Estimates, from a fitted model

# ML-estimated refraction index; ML-estimated volume per atom V₀ [Å³/atom]; ML-estimated bulk modulus B [GPa]; ML-estimated thermal conductivity [W/m·K]; ML-estimated modulus of rigidity [GPa]
CaH4SeO6 is 1.56, 10.94, 40.0, 1.37, 17
AgYSi2O6 is 1.75, 12.98, 102, 2.04, 45
Se2Sn5I6 is 3.32, 34.9, 20.3, 0.436, 10
SrCd3O4 (Cmmm) is 2.24, 13.93, 126, 3.68, 51
Li3ScN2O6 is 1.69, 10.52, 44.2, 1.88, 26
BaSi2Bi2O8 is 1.99, 14.85, 63, 1.39, 40
PdNi2SnO6 is 2.45, 10.52, 190, 6.9, 80
ZnBa2NP is 2.97, 25.4, 47.6, 1.51, 25